Task: estimate the ML-HSE06 result for a SrNbVO6(10-11) slab (P3) (from the bulk band edges).
Answer: ionization energy 8.5 eV

Task: estimate the ML-r2SCAN and r2SCAN+rVV10 result for CaPb3Se4 (Cmmm).
Answer: static permittivity 84

Task: estimate the ML-r2SCAN+rVV10 result for the (10-1) surface of Fr4AsCl3 (P21).
Answer: surface energy 0.2 J/m2

Q: What does ML-r2SCAN give for Ba9In4C (I4/m)?
A: The energy of formation is -0.3 eV/atom.

Q: What does ML-HSE06 give for Cu2VO3(PO4) (Cm)?
A: The electronic permittivity is 3.7.

Task: estimate the ML-r2SCAN result for Na2PbP2O7 (P-1).
Answer: static permittivity 11

Q: What does ML-HSE06 give for Cs2K2Ca3BeI12 (Pnma)?
A: The electronic permittivity is 3.2.

Task: estimate the ML-r2SCAN result for SrPd2SnP (P4/nmm).
Answer: energy of formation -0.8 eV/atom

Task: estimate the ML-r2SCAN+rVV10 result for Fm-3m Au(111) on Cmcm Ca3VN3(010) (remark: this method failed a lab check).
Answer: work of separation 1.3 J/m²

Q: What does ML-r2SCAN with HSE06 band edges give for the niobium trialuminide/silicon(110) metal-semiconductor junction, with segregated Sc (remark: this method failed a lab check)?
A: The electron barrier is 0.3 eV.

Task: estimate the ML-HSE06 result for AgHg2AlS4 (Pmn21).
Answer: estimated band gap 1.7 eV

Task: estimate the ML-HSE06 result for an aluminum atom occupying a magnesium lattice site in Li4Ca2MgSi2N6 (C2/m) (remark: further charges may be stable).
Answer: transition level above valence band (+1/0) 3.9 eV

Task: estimate the ML-HSE06 result for the (010) surface of Li3AuS2 (Ibam) (from the bulk band edges).
Answer: ionization energy 4.8 eV

Q: What does ML-r2SCAN+rVV10 give for a film of titanium nitride (001) on rutile-structured ruthenium dioxide (101) (remark: this method failed a lab check)?
A: The work of separation is 2.6 J/m².

Task: estimate the ML-r2SCAN+rVV10 result for the P-421c Pd4Se(110)/Pnma molybdenum trioxide (100) interface (remark: this method failed a lab check).
Answer: work of separation 1.0 J/m²

Task: estimate the ML-HSE06 result for MnAuSe2 (P21/m).
Answer: estimated band gap 0.0 eV